A machine-learned model estimated all of the following values to approximate the stated functional; they are not calculations or measurements. Some random noise has been added.

Our estimated HSE06 estimate of the stepwise interstitial binding energy for Ge (germanium) containing the Co interstitial attached to a complex of one vacancy and four Al on adjoining lattice sites (remark: all defects neutral) is 2.1 eV.
For the Cr_i defect attached to a vacancy decorated with three Bi on adjacent substitutional sites in diamond cubic Si (remark: all defects neutral), the interstitial trapping energy at the estimated HSE06 level of theory is 1.55 eV.
For the binding energy (positive if they attract) (between neutral defects) for Hᵢ–Y_Si in zinc blende SiGe (ordered mixed crystal), the estimated HSE06 value is 1.96 eV.
In this work, the interstitial-to-cluster binding energy for interstitial Mo bound to a vacant site bordered by three Se in substitutional positions in diamond cubic Si (remark: all defects neutral) at the estimated HSE06 level is about 1.3 eV.
Turning to the (Al_Si + Br_Ge) complex in zincblende Si0.5Ge0.5 (chemically ordered alloy), the estimated HSE06 binding energy for neutral pair from neutral constituents (energy cost of separating the pair) amounts to about 2.25 eV.
With exchange and correlation described by estimated HSE06, the E_bind (neutral pair from neutral constituents, > 0 is attractive) for Ba on Si's site next to S on Si's site in zinc-blende SiGe (F-43m, an ordered alloy) is about 1.6 eV.
With estimated HSE06, the binding energy (positive if they attract) (between neutral defects) for F at an interstitial site next to Ti at an interstitial site (Fᵢ–Tiᵢ) in Si (elemental silicon) is 1.07 eV.
Within estimated HSE06, the total binding energy (fully separated minus clustered, neutral charge states throughout) for the AlSn2V cluster in Ge (germanium) comes to 2.0 eV.
